Surrogate-model predictions

At the ML-HSE level, Ge on La's site next to Se on O's site in hexagonal La2O3 (P-3m1) (remark: shallow levels aren't counted) shows a transition level above valence band (+3/+1) of 1.54 eV.
At the ML-predicted HSE level, Ta_Hf–Na_i in HfO2 (Pca21, No. 29) (remark: shallow levels aren't counted) shows a transition level above valence band (+1/0) of 4.87 eV.
At the ML-HSE level, F_O–La_Al in θ-Al2O3 (C2/m, No. 12) (remark: shallow levels aren't counted) shows a transition level above valence band (+1/-1) of 5.62 eV.
According to estimated HSE, Ca_Ga–Na_Zn in ZnGaInO4 (P2/m, No. 10) (modeled as an ordered alloy) (remark: shallow levels aren't counted) has a transition level above valence band (-1/-2) of 1.07 eV.
At the ML-HSE level, Cd_In–W_In in zinc blende InP (F-43m, No. 216) (remark: shallow levels aren't counted) shows a transition level above valence band (+1/0) of 0.98 eV.
At the ML-predicted HSE level, V_Al–N_i in 2H-AlN (remark: shallow levels aren't counted) shows a transition level above valence band (+2/+1) of 1.03 eV.
At the ML-estimated HSE level, a pair made of a germanium-on-silicon substitution and a vanadium-on-carbon substitution in 4H-SiC (P63mc, No. 186) (remark: shallow levels aren't counted) shows a transition level above valence band (+2/+1) of 0.3 eV.
According to estimated HSE, C_O–Sb_Zr in monoclinic ZrO2 (P21/c, No. 14) (remark: shallow levels aren't counted) has a transition level above valence band (+5/+3) of 2.37 eV.
According to ML-HSE, Mg on In's site next to Se on O's site in bixbyite In2O3 (Ia-3) (remark: shallow levels aren't counted) has a transition level above valence band (+5/+3) of 1.09 eV.
At the estimated HSE level, Fe_Hf–Ti_Hf in ZrHfO4 (Pc, No. 7) (modeled as an ordered alloy) (remark: shallow levels aren't counted) shows a transition level above valence band (+3/+2) of 0.32 eV.
According to estimated HSE, Ge on Ga's site next to interstitial As in zinc-blende GaAs (F-43m) (remark: shallow levels aren't counted) has a transition level above valence band (+2/+1) of 0.33 eV.
At the ML-HSE level, Mo on Ti's site next to Y on Ti's site in rutile TiO2 (P42/mnm) (remark: shallow levels aren't counted) shows a transition level above valence band (+1/0) of 2.36 eV.
According to ML-HSE, Ga_Sr–Sr_Ti in antiferrodistortive TiSrO3 (remark: shallow levels aren't counted) has a transition level above valence band (+3/+2) of 0.47 eV.
At the ML-predicted HSE level, Ag_Ga–S_P in zinc blende GaP (F-43m, No. 216) (remark: shallow levels aren't counted) shows a transition level above valence band (0/-1) of 0.47 eV.
At the ML-predicted HSE level, C_N–Hf_Si in sinoite (Si2N2O) (remark: shallow levels aren't counted) shows a transition level above valence band (0/-1) of 2.51 eV.
At the ML-predicted HSE level, B on Ga's site next to Si on Ga's site in beta-Ga2O3 (C2/m) (remark: shallow levels aren't counted) shows a transition level above valence band (+2/+1) of 0.38 eV.
At the ML-estimated HSE level, interstitial Co next to interstitial Ni in diamond cubic Si (Fd-3m) (remark: shallow levels aren't counted) shows a transition level above valence band (+1/0) of 1.02 eV.
According to ML-estimated HSE, C_i–Mn_i in zinc blende SiGe (modeled as an ordered alloy) (remark: shallow levels aren't counted) has a transition level above valence band (+1/0) of 0.45 eV.
According to estimated HSE, Ag on Ga's site next to Fe on Ga's site in wurtzite GaN (P63mc) (remark: shallow levels aren't counted) has a transition level above valence band (+1/0) of 0.2 eV.
At the surrogate HSE level, Te_O–Si_i in α-quartz SiO2 (remark: shallow levels aren't counted) shows a transition level above valence band (+4/+3) of 0.04 eV.